Machine-learning estimates, not calculations

1. I4/mcm Ir3Si(110) on Pmmn CuTe(001): ML-r2SCAN+rVV10 work per unit area to separate the interface into two free surfaces 1.83 J/m²
2. YPt2(110) on top of Sr2GeSe4(010): ML-r2SCAN+rVV10 (remark: this method failed a lab check: work of separation) work per unit area to separate the interface into two free surfaces 1.22 J/m²
3. BaNb4O6(001) on top of CdTe(100): ML-r2SCAN+rVV10 (remark: this method failed a lab check: work of separation) work per unit area to separate the interface into two free surfaces 0.73 J/m²
4. LaMg3(111) on top of NbIr3(111): ML-r2SCAN+rVV10 work per unit area to separate the interface into two free surfaces 3.59 J/m²